Predictions of a model fitted to DFT for possibly hypothetical materials (not simulated directly):

ML-r2SCAN meta-GGA run on Rb3Ti4NbP2O17 (space group C2/m, no. 12) finished: predicted E_g^dir (with SOC) = 3.09 eV
ML-r2SCAN+rVV10 run on Cs4AgCuSb2 (space group C2/m, no. 12) finished: predicted E_g^dir (with SOC) = 1.32 eV
ML-HSE06 hybrid DFT run on RhF2Cl (space group C2/m, no. 12) finished: predicted E_g^dir (with SOC) = 3.17 eV
ML-HSE06 hybrid DFT run on ErIrH6 (space group R-3m, no. 166) (remark: 4f levels left out) finished: predicted E_g^dir (with SOC) = 3.59 eV
ML-r2SCAN+rVV10 run on Er2HgS4 (space group Fd-3m, no. 227) (remark: 4f levels left out) finished: predicted E_g^dir (with SOC) = 0.60 eV
ML-HSE06 hybrid DFT run on Ba2La10O17 (space group Cm, no. 8) finished: predicted E_g^dir (with SOC) = 4.68 eV
ML-r2SCAN meta-GGA run on Hf6CuAsO15 (space group I4/mmm) finished: predicted E_g^dir (with SOC) = 1.14 eV
ML-r2SCAN meta-GGA run on SrSn4(PO4)6 (space group R-3, no. 148) finished: predicted E_g^dir (with SOC) = 4.61 eV
ML-HSE06 hybrid DFT run on Cs3I2Cl (space group P-3m1, no. 164) finished: predicted E_g^dir (with SOC) = 4.73 eV
ML-HSE06 hybrid DFT run on Ca2MgSbAs (space group P21/m) finished: predicted E_g^dir (with SOC) = 1.43 eV
ML-r2SCAN+rVV10 run on CsErCdTe3 (space group Cmcm) (remark: 4f levels left out) finished: predicted E_g^dir (with SOC) = 1.70 eV
ML-HSE06 hybrid DFT run on Ba3Sc2P4 (space group P312, no. 149) finished: predicted E_g^dir (with SOC) = 1.79 eV